Estimates for ideal, clean interfaces

Q: What does surrogate r2SCAN+rVV10 give for LaS(100) [Fm-3m]/VB(010) [Cmcm]?
A: The work of separation is 2.26 J/m².

Q: What does surrogate r2SCAN+rVV10 give for Th(110) [Fm-3m]/Zr2Se(110) [Pnnm]?
A: The work of separation is 2.47 J/m².

Task: estimate the surrogate r2SCAN+rVV10 result for MoB(001) [I41/amd]/MgTe(10-10) [P63mc] (remark: this method failed a lab check: work of separation).
Answer: work of separation 0.95 J/m²

Q: What does surrogate r2SCAN+rVV10 give for I41md NbAs(001) on P4/mmm TiAlN2(001) [rock salt (100)]?
A: The work of separation is 2.86 J/m².

Task: estimate the surrogate r2SCAN+rVV10 result for Nb2AlC(0001) [P63/mmc]/Si2N2O(100) [Cmc21] (remark: this method failed a lab check: work of separation).
Answer: work of separation 3.51 J/m²

Q: What does surrogate r2SCAN+rVV10 give for Pt(001) on TiSi2(111) (C54 structure) (remark: this method has passed no lab check, and failed one on pairs that react)?
A: The work of separation is 4.56 J/m².

Q: What does surrogate r2SCAN+rVV10 give for MgPd(100) [Pm-3m]/Er(0001) [P63/mmc]?
A: The work of separation is 3.55 J/m².

Q: What does surrogate r2SCAN+rVV10 give for MgAg(111) [Pm-3m]/La2O3(01-11) [P-3m1] (remark: this method failed a lab check: work of separation)?
A: The work of separation is 1.07 J/m².

Task: estimate the surrogate r2SCAN+rVV10 result for LuMg(100) [Pm-3m]/YRh2(110) [Fd-3m].
Answer: work of separation 4.36 J/m²

Q: What does surrogate r2SCAN+rVV10 give for P4/mmm NbRu(111) on Cmcm ScGe(010)?
A: The work of separation is 3.5 J/m².

Q: What does surrogate r2SCAN+rVV10 give for Ti3SiC2(0001) [P63/mmc]/Sr2B2O5(100) [P21/c] (remark: this method failed a lab check: work of separation)?
A: The work of separation is 1.16 J/m².

Task: estimate the surrogate r2SCAN+rVV10 result for Fm-3m YB12(110) on R3c BiAlO3(11-20) (remark: this method failed a lab check: work of separation).
Answer: work of separation 2.77 J/m²

Task: estimate the surrogate r2SCAN+rVV10 result for Fd-3m LiZn(100) on Fm-3m TbTe(100).
Answer: work of separation 1.05 J/m²

Q: What does surrogate r2SCAN+rVV10 give for Pnma PdSi(011) on Pnma Ni2Ge(100)?
A: The work of separation is 2.5 J/m².

Q: What does surrogate r2SCAN+rVV10 give for Fe3Al(111) [Fm-3m]/CdS(0001)B [P63mc] (remark: this method failed a lab check: work of separation)?
A: The work of separation is 2.18 J/m².

Q: What does surrogate r2SCAN+rVV10 give for TiAlN2(110) [P4/mmm] [rock salt (100)]/ZnTe(110) [F-43m] (remark: this method failed a lab check: work of separation)?
A: The work of separation is 0.48 J/m².